Crystal & Method & Remark & ΔE$_{f}$ [eV/atom] \\
\hline
a-Si$_{0.35}$C$_{0.41}$N$_{0.24}$ (density 1.903 g/cm³) & ML-r2SCAN+rVV10 & a learned potential made the glass & 0.05 \\
a-B$_{48}$C$_{52}$ (density 1.971 g/cm³) & ML-r2SCAN+rVV10 & a learned potential made the glass & 0.43 \\
a-Ta$_{2}$O$_{5}$-SiO$_{2}$-GeO$_{2}$ (26.4 mol% SiO$_{2}$ and 18.6 mol% GeO$_{2}$, balance Ta$_{2}$O$_{5}$) & ML-r2SCAN+rVV10 & a learned potential made the glass & -2.87 \\
B$_{12}$Co$_{16}$Fe$_{72}$ amorphous alloy & ML-r2SCAN meta-GGA & a learned potential made the glass & 0.06 \\
a-Ta$_{0.84}$Mg$_{0.1}$Hf$_{0.06}$O$_{2.32}$ & ML-r2SCAN+rVV10 & a learned potential made the glass & -3.07 \\
a-Zr$_{0.92}$Ca$_{0.08}$O$_{1.92}$ & ML-r2SCAN+rVV10 & a learned potential made the glass & -3.65 \\
amorphous Co76B17Ti7 & ML-r2SCAN meta-GGA & a learned potential made the glass & -0.02 \\
a-Nb$_{0.88}$Mg$_{0.07}$Sr$_{0.05}$O$_{2.32}$ & ML-r2SCAN+rVV10 & a learned potential made the glass & -2.88 \\
amorphous In50Zn30Ga16Sn4 oxide & ML-r2SCAN+rVV10 & a learned potential made the glass & -1.75 \\
a-Ta$_{2}$O$_{5}$-TiO$_{2}$-Nb$_{2}$O$_{5}$ (46.2 mol% TiO$_{2}$ and 5.4 mol% Nb$_{2}$O$_{5}$, balance Ta$_{2}$O$_{5}$) & ML-r2SCAN+rVV10 & a learned potential made the glass & -3.09 \\
a-ZnO-SnO$_{2}$-HfO$_{2}$ (41 mol% SnO$_{2}$ and 9 mol% HfO$_{2}$, balance ZnO) & ML-r2SCAN+rVV10 & a learned potential made the glass & -1.90 \\
a-Ta$_{2}$O$_{5}$-SiO$_{2}$-B$_{2}$O$_{3}$-ZrO$_{2}$ (26.4 mol% SiO$_{2}$, 12.4 mol% B$_{2}$O$_{3}$ and 8.3 mol% ZrO$_{2}$, balance Ta$_{2}$O$_{5}$) & ML-r2SCAN+rVV10 & a learned potential made the glass & -2.96 \\